P2Se3 in #188, (0001)-oriented surface | ML-r2SCAN+rVV10 | surface formation energy: 0.15 J m-2
Lu2Pt2Sn in P4/mbm, (100) surface | ML-DFT (r2SCAN) | surface formation energy: 1.38 J m-2
PdPb2Se in #128, (101)-oriented surface | ML-r2SCAN+rVV10 | surface formation energy: 0.52 J m-2
La2N in Cmcm, (012) surface | ML-DFT (r2SCAN) | surface formation energy: 0.67 J m-2
MnCN2 in P63/mmc, (11-21) surface | ML-DFT (r2SCAN) | surface formation energy: 0.68 J m-2
YAgSn2S4 in P2/m, (001) surface | ML-DFT (r2SCAN) | surface formation energy: 0.21 J m-2
Cs6PdH2 in #164, (10-13)-oriented surface | ML-r2SCAN+rVV10 | surface formation energy: 0.13 J m-2
CaMgHfO4 in #33, (010)-oriented surface | ML-DFT (r2SCAN) | surface formation energy: 1.34 J m-2
PtGeO4 in #10, (101)-oriented surface | ML-DFT (r2SCAN) | surface formation energy: 1.38 J m-2
AgPtYO4 in #74, (101)-oriented surface | ML-DFT (r2SCAN) | surface formation energy: 1.22 J m-2
NaLi2Zn3Sb3 in #6, (10-1)-oriented surface | ML-DFT (r2SCAN) | surface formation energy: 0.39 J m-2
Mg2Ti3 in #129, (112)-oriented surface | ML-DFT (r2SCAN) | surface formation energy: 1.46 J m-2